Compound, Symmetry, Method, R2SCAN gap without the coupling [eV]
trigonal CsLiTeCl6, P312, ML-r2SCAN meta-GGA, 3.4
triclinic C17H14BrFBa2O, P-1, ML-r2SCAN meta-GGA, 3.6
orthorhombic Cu2SiS3, Imm2, ML-r2SCAN meta-GGA, 0.4
monoclinic CaSc2Si2O8, P2_1, ML-r2SCAN meta-GGA, 5.1